Estimated by a model fitted to DFT

| Formula | Method | Remark | Result |
|---|---|---|---|
| ZrW2(110) covered by Sb2Te(0001) | ML-estimated r2SCAN+rVV10 | - | interface separation energy 2.89 J/m^2 |
| TiSi2(111) (Fddd) covered by hexagonal C(0001) | ML-estimated r2SCAN+rVV10 | - | interface separation energy 0.3 J/m^2 |
| Mo(110) covered by Ru5Si3(010) | ML-estimated r2SCAN+rVV10 | - | interface separation energy 4.94 J/m^2 |
| RbDyO2(0001) covered by Ti2N(111) | ML-estimated r2SCAN+rVV10 | this method failed a lab check: work of separation | interface separation energy 0.46 J/m^2 |
| Pt6Si5(001) covered by Sr(10-10) | ML-estimated r2SCAN+rVV10 | - | interface separation energy 2.48 J/m^2 |
| YZn(110) covered by HfRu(110) | ML-estimated r2SCAN+rVV10 | - | interface separation energy 3.06 J/m^2 |
| ThP(100) covered by NiGe(001) | ML-estimated r2SCAN+rVV10 | - | interface separation energy 1.72 J/m^2 |
| ZrS2(0001) covered by ScRh3(111) | ML-estimated r2SCAN+rVV10 | this method failed a lab check: work of separation | interface separation energy 1.79 J/m^2 |
| Li(110) covered by HfIr3(100) | ML-estimated r2SCAN+rVV10 | - | interface separation energy 3.65 J/m^2 |
| Im-3m Na(111) on P213 PtAl(111) | ML-estimated r2SCAN+rVV10 | - | interface separation energy 1.65 J/m^2 |
| P63/mmc NiSb(10-10) on Pnnm RuP2(010) | ML-estimated r2SCAN+rVV10 | this method failed a lab check: work of separation | interface separation energy 1.92 J/m^2 |
| NiSb(10-10) covered by Ta3B2(110) | ML-estimated r2SCAN+rVV10 | - | interface separation energy 2.67 J/m^2 |
| CaF2(111) covered by SrZnF4(112) | ML-estimated r2SCAN+rVV10 | - | interface separation energy 1.09 J/m^2 |
| Ba2CaWO6(110) covered by Mg2NF(001) | ML-estimated r2SCAN+rVV10 | - | interface separation energy 2.27 J/m^2 |
| ZrMo2O8(001) covered by trigonal Si3N4(10-10) | ML-estimated r2SCAN+rVV10 | - | interface separation energy 1.43 J/m^2 |
| Li3PO4(110) (lithiophosphate type) covered by Ag(001) | ML-estimated r2SCAN+rVV10 | this method failed a lab check: a work of adhesion's change between two substrates | work of interfacial separation per unit area 0.45 J/m^2 |
| YH2(111) covered by TaSi2(0001) | ML-estimated r2SCAN+rVV10 | - | interface separation energy 2.43 J/m^2 |
| InSe(0001) (P-6m2) covered by SrF2(110) | ML-estimated r2SCAN+rVV10 | - | interface separation energy 0.23 J/m^2 |
| I4/mcm W2B(001) on Fd-3m Si(100) | ML-estimated r2SCAN+rVV10 | this method failed a lab check: work of separation | interface separation energy 4.49 J/m^2 |
| K2SiF6(111) covered by ErAs(100) | ML-estimated r2SCAN+rVV10 | this method failed a lab check: work of separation | interface separation energy 0.43 J/m^2 |
| La2BiO2(101) covered by Zr3AlN(010) | ML-estimated r2SCAN+rVV10 | - | interface separation energy 2.46 J/m^2 |
| SrSnO3(001) covered by Co2AlSi2(11-20) | ML-estimated r2SCAN+rVV10 | this method failed a lab check: work of separation | interface separation energy 1.88 J/m^2 |
| ScB12(110) covered by ThIr5(10-10) | ML-estimated r2SCAN+rVV10 | - | interface separation energy 4.25 J/m^2 |
| CaPtO3(110) covered by Au(100) | ML-estimated r2SCAN+rVV10 | this method failed a lab check: work of separation | interface separation energy 1.7 J/m^2 |
| Cu2GeTe3(121) covered by BaAg2(011) | ML-estimated r2SCAN+rVV10 | - | interface separation energy 1.68 J/m^2 |
| Ca2GeO4(100) covered by FeNi3(100) | ML-estimated r2SCAN+rVV10 | this method failed a lab check: work of separation | interface separation energy 0.85 J/m^2 |
| BeS(110) covered by Rb2Se(110) | ML-estimated r2SCAN+rVV10 | - | interface separation energy 0.38 J/m^2 |
| V3B4(001) covered by Co2MnGe(110) | ML-estimated r2SCAN+rVV10 | - | interface separation energy 4.67 J/m^2 |
| TaC(100) covered by Ti3AlC2(0001) | ML-estimated r2SCAN+rVV10 | - | interface separation energy 3.75 J/m^2 |
| AlInP2(100) [zincblende (110)] covered by Ta3Al2C(110) | ML-estimated r2SCAN+rVV10 | this method failed a lab check: work of separation | interface separation energy 2.33 J/m^2 |
| Cr5B3(101) covered by Pa(110) | ML-estimated r2SCAN+rVV10 | - | interface separation energy 5.31 J/m^2 |
| AlInAs2(001) [zincblende (100)] covered by B13C2(01-15) | ML-estimated r2SCAN+rVV10 | this method failed a lab check: work of separation | interface separation energy 1.45 J/m^2 |